LaPb3 (100) [Pm-3m] deposited on Cu3TaS4 (100) [P-43m], fit 2; ML-r2SCAN+rVV10 with HSE06 band edges (remark: this method failed a lab check); electron barrier: 0.64 eV
Al5Nb3O12 (#165); ML-HSE06; static dielectric constant: 11.9
Na (110)/rock salt-structured SrO (001) interface; ML-r2SCAN+rVV10 with HSE06 band edges; electron barrier: 1.42 eV
bilayer NbIrTe4; ML-r2SCAN+rVV10 (remark: this method failed a lab check); work of separation: 0.364 J/m²
La3Mo2P2N4 (001) (#139); an ML model of the study of adsorption in HSE06+D4 (starting from r2SCAN's structures); adsorption energy of H by HSE06+D4: 0.34 eV
CaLaBiTe (#160); ML-r2SCAN+rVV10; hole mass: 0.50 m_e
MgNi5As2 (#71); ML-r2SCAN; plasma frequency: 3.44 eV
Si14H9Nb3O3 (P21); ML-r2SCAN+rVV10; hole mass: 1.25 m_e
Ca7ZnIr8S24 (0001) (#147), from the bulk band edges; ML-r2SCAN+rVV10; ionization energy: 5.38 eV
Ca2Y2O5 (#166); ML-r2SCAN; electronic permittivity: 3.72
AgAlTeSe (#24); ML-GW (G₀W₀@r2SCAN); predicted band gap: 2.32 eV
BaAc2(Te3O8)(TeO3)2 (#15); ML-HSE06; electronic permittivity: 3.67
interface of ZnxMg1−xS (x = 0.25) with ZnxCd1−xS (x = 0.6875), pseudomorphic on Zn0.6875Cd0.3125S(110); ML-HSE06 + spin-orbit coupling (remark: this method failed a lab check); hole barrier from the first layer into the second: -0.70 eV
BiF3 (101) [Pnma] grown on RhF3 (01-12) [R-3c]; ML-r2SCAN+rVV10 with HSE06 band edges; valence offset (film less substrate): -1.46 eV
BaGeSe2 (#6); ML-r2SCAN+rVV10; hole mass: 0.64 m_e
In7GaP8 (#216), Ga_In, defect formation energy minimized over growth conditions; ML-r2SCAN+rVV10 with HSE06 band edges (remark: further charges may be stable); formation energy with Fermi level in mid gap: -0.05 eV
Cr (110)/ruthenium diboride-structured RuB2 (110) interface; ML-r2SCAN+rVV10 (remark: this method failed a lab check); work of separation: 4.64 J/m²
K2Na6ThTe6 (#148), calculated at 300 K; ML-r2SCAN+rVV10; isotopically pure lattice thermal conductivity: 1.05 W/(m K)
crystalline Ti3HfN4 on amorphous ZrO2; ML-r2SCAN (remark: a learned potential made the glass; this method failed a lab check); effective work function: 3.60 eV
a-TiSiOxNy (Ti:Si = 63:37, O:N = 72:28); ML-r2SCAN (remark: a learned potential made the glass); predicted gap with tail states: 2.00 eV
CsTa3O6(SeO3)2 (P-3m1), W on Ta's site, in the growth that favours it most; ML-r2SCAN with HSE06 band edges (remark: further charges may be stable); formation energy with Fermi level in mid gap: -0.34 eV
a-Al0.45Ge0.4Ba0.15O1.625; ML-r2SCAN (remark: a learned potential made the glass); static dielectric constant: 8.8
amorphous Hf55Ti29Y16 oxide; ML-r2SCAN with HSE06's shift (remark: a learned potential made the glass; this method failed a lab check); predicted Tauc gap: 4.36 eV
NaNO (#14), F_O; ML-r2SCAN with HSE06 band edges (remark: further charges may be stable); transition level above valence band (0/-1): 2.56 eV
P63/mmc Er(10-10) on R-3m KLaS2(0001); ML-r2SCAN+rVV10 with HSE06 band edges (remark: this method failed a lab check; 4f levels left out); electron barrier: 2.43 eV
Y2Te3 (#2); ML-DD-RSH-CAM with spin-orbit coupling; predicted band gap: 1.40 eV
Rb2PaOs3O12 (#5); ML-r2SCAN (remark: without LO-TO splitting); highest zone-center phonon: 833 cm⁻¹
Y4As3Te (#47); ML-r2SCAN; phonon-limited resistivity at 300 K: 19.9 μΩ cm
Bi3Ba on amorphous HfO2 with 4.5 O/nm² between them; ML-r2SCAN (remark: a learned potential made the glass; this method failed a lab check); effective work function: 4.32 eV
C6H11Cl3O2 (#4); ML-HSE06; predicted band gap: 6.54 eV
Ba5Ga2Sr (#140); ML-r2SCAN; formation energy: -0.24 eV per atom
Li4Ti3O8 (#166); ML-r2SCAN; electronic permittivity by r2SCAN: 4.60